Neural-network predictions (not simulated directly):

We ran ML-r²SCAN with hybrid band edges on amorphous Sb0.7Dy0.3O2.2 on 4H-SiC (remark: a learned potential made the glass; this method failed a lab check; 4f levels left out) and found that its conduction-band offset ΔEc (barrier for electrons) is -0.96 eV.